Estimates, from a fitted model

# ML-estimated bandgap [electron-volts]; ML-estimated thermal conductivity k [W/(m K)]; ML-estimated bulk modulus [GPa]
Li₁.₆Na₀.₄O, 6.2, 8, 73
KY₀.₉₆Dy₀.₀₄Te₄O₁₀ (P4₂/nbc), 3.7, 1.2, 36
CuRb₀.₉Ga₀.₁S₂, 1.5, 1.0, 25
CuBTe2, 2.1, 10, 73
Ga₀.₄In₀.₆O₆VCa₂, 3.1, 2.6, 110
Cd0.75Be0.25SiP2, 2.2, 10, 90
Zn₀.₉Cd₀.₁WO₄, 3.7, 2.6, 150
Pr₂TeS₂, 2.2, 1.9, 58
GdZn₄B₃S₁₀, 3.1, 1.5, 51
Cs₀.₆Rb₂.₄CoI₅, 2.6, 0.54, 11
Rb2AgBiI0.03Br5.97, 2.1, 0.35, 23
RbCa₀.₉₈Yb₀.₀₂Cl₃, 7.6, 1.5, 24
CsHoZnS₃, 3.3, 1.3, 32
Rb₂CaH₁₂Se₂O₁₄, 5.4, 0.9, 22
AgScS₂, 2.1, 1.4, 69
TaAg3Se4, 2.3, 1.0, 22